# Values estimated by a neural network for real and hypothetical materials

Calculations on Bi2SeTe2 (space group R-3m) with ML-r2SCAN+rVV10 and r2SCAN yield a binding energy E_pol of a hole polaron of 7.1 meV. With ML-DFT-HSE06, we obtain for Nd8O9Se3 (space group P21/m, No. 11) (remark: 4f levels left out) a predicted minimum direct band gap of 3.25 eV.